Machine-learning estimates, not calculations

Fd-3m LuIr2(111) on P63mc BeO(0001)A / ML-estimated r2SCAN+rVV10 (remark: this method failed a lab check: work of separation) / work per unit area to separate the interface into two free surfaces 3.09 J/m^2